Mn3Fe5 (Cmmm); ML-DFT (r2SCAN); plasma energy 3.54 eV
Ti7Al13 (P-4n2); ML-DFT (r2SCAN); plasma energy 2.15 eV
Nb3Ga (Pm-3n); ML-DFT-PBEsol; formation energy per atom -0.21 eV per atom
Sc5Al4Ge4B6Te18 (Pnma), (101)-oriented surface; ML-DFT (r2SCAN); surface energy 0.41 J/m^2
Zr(0001)/HfSiO4(101) (zircon structure) interface; ML-r2SCAN+rVV10 (remark: this method failed a lab check); ideal work of separation 2.10 J/m^2
CuBaSi (F-43m); ML-DFT (r2SCAN); formation energy per atom -0.13 eV per atom
amorphous SiO2/HfO2 with an oxide layer of 50% C and 50% Lu, at 3.6×10¹⁴ cations/cm²; ML-DFT (r2SCAN) (remark: a learned potential made the glass; this method failed a lab check; the HfO2 is largely crystalline); threshold-voltage change (ΔVTH) -0.326 V
HgZn2F6 (P3112), (0001)-oriented surface; ML-r2SCAN+rVV10; ionisation energy 8.46 eV
Cm B4C(010) on Pmn21 Cu2CdGeS4(010); ML-r2SCAN+rVV10 with HSE06 band edges; VBM of B4C relative to Cu2CdGeS4 -0.61 eV
Sr3As4 (Fdd2), Te_As; ML-r2SCAN+rVV10 with HSE06 band edges (remark: further charges may be stable); (1+/0) donor level above the valence band 0.55 eV
(ClF2)(AsF6) (C2/c), (010)-oriented surface; ML-r2SCAN+rVV10; surface energy 0.11 J/m^2
SrTiO3/PbSn0.25Ti0.75O3 on K0.5Na0.5NbO3(001); an ML model of a dielectric-dependent hybrid + SOC (remark: this method failed a lab check); VBM of SrTiO3 relative to PbSn0.25Ti0.75O3 -0.75 eV
amorphous Ag76Al18Zn6 oxide; ML-r2SCAN+rVV10 (remark: a learned potential made the glass); E_form -1.20 eV per atom
SiCH2Cl3 (P21/c), V_Si, in the growth that favours it most; ML-r2SCAN+rVV10 with HSE06 band edges (remark: further charges may be stable); defect formation enthalpy with the Fermi energy at midgap 3.66 eV
CsCoGeO4 (Pna21); ML-r2SCAN+U+rVV10; average electron effective mass 29 m₀
Li7VMg2HgTeO12 (C2); ML-DFT (r2SCAN); Tr(κL)/3 of the isotopically pure material at room temperature (BTE, r2SCAN functional) 2.38 W/(m K)